Output of a DFT surrogate for materials that may not exist (not first-principles results)

ML-r2SCAN meta-GGA run on (310) orthorhombic Na2GeO3 surface (space group Cmc2_1) finished: surface energy = 0.74 J/m²